Surrogate-model predictions

MgO, complex formed by Al substituting for Mg and Be substituting for Mg by ML-estimated HSE06 → binding energy (positive if they attract) (between neutral defects) 0.8 eV
tetragonal O3SrTi, complex formed by Si substituting for Ti and a Ti vacancy by ML-estimated HSE06 → binding energy (positive if they attract) (Si_Ti(0) + v_Ti(0) → Si_Ti–v_Ti(0)) 0.22 eV
α-quartz GeO2 (P3121), Ba on Ge's site next to interstitial C by ML-estimated HSE06 → binding energy (positive if they attract) (Ba_Ge(0) + C_i(+2) → Ba_Ge–C_i(+2)) 2.09 eV
baddeleyite-type HfO2, complex formed by In substituting for Hf and a Hf vacancy by ML-estimated HSE06 → binding energy (positive if they attract) (In_Hf(-1) + v_Hf(0) → In_Hf–v_Hf(-1)) 0.23 eV
zinc-blende InP (F-43m), Na on In's site next to Sb on In's site by ML-HSE06 → binding energy (positive if they attract) (Fermi level at mid-gap) 1.21 eV
α-BeO, complex formed by K substituting for Be and an O vacancy by estimated HSE06 → binding energy (positive if they attract) (K_Be(0) + v_O(+2) → K_Be–v_O(+2)) 3.85 eV
h-BN, complex formed by Ga substituting for B and Ga substituting for N by ML-estimated HSE06 → binding energy (positive if they attract) (between neutral defects) 1.33 eV
4H-SiC (P63mc), Cu on Si's site next to interstitial Cu by ML-predicted HSE06 → binding energy (positive if they attract) (Fermi level at the valence band's top) 0.73 eV
beta-N4Si3 (#176), complex formed by La substituting for Si and Mg substituting for Si by surrogate HSE06 → binding energy (positive if they attract) (La_Si(0) + Mg_Si(-1) → La_Si–Mg_Si(-1)) 0.91 eV
alpha-Al2O3 (R-3c), Fe on Al's site next to Ga on Al's site by ML-predicted HSE06 → binding energy (positive if they attract) (Fe_Al(+1) + Ga_Al(0) → Fe_Al–Ga_Al(+1)) 0.05 eV
cubic O3Y2, complex formed by Mo substituting for Y and the F interstitial by ML-estimated HSE06 → binding energy (positive if they attract) (Fermi level at mid-gap) 0.58 eV
AlN, complex formed by S substituting for N and the Na interstitial by ML-estimated HSE06 → binding energy (positive if they attract) (S_N(0) + Na_i(+1) → S_N–Na_i(+1)) 0.22 eV